Surrogate-model predictions

compound; case; theory; result
alpha-GaN; Ta on Ga's site next to interstitial Co; surrogate HSE06; binding energy of the pair in charge state 0 0.54 eV
wurtzite AlN; Re on Al's site next to a vacancy of Al; ML-HSE06; complex binding energy for total charge -1 2.81 eV